Formula & Space group & Theory & Modulus of rigidity [GPa] \\
\hline
Ta3S4O2 & C2/m & ML-r2SCAN+D4 & 35.6 \\